Calculated results with some random noise added

| formula | symmetry | system | theory | transition level above valence band (+1/0) [eV] |
|---|---|---|---|---|
| monoclinic HfO₂ | #14 | Cuᵢ–N_O complex | approximate HSE06 | 1.9 |